Compound & Symmetry & Functional & Result \\
\hline
Tl₃In₃As₁₁P₁₁ & Cc, No. 9 & ML-r²SCAN+rVV10 & direction-averaged phonon thermal conductivity of the isotopically pure crystal at room temperature from the Boltzmann transport equation with r2SCAN 0.63 W m⁻¹ K⁻¹ \\
La12Te12AsP6 & Cm & ML-HSE06 & estimated VBM–CBM gap 0.04 eV \\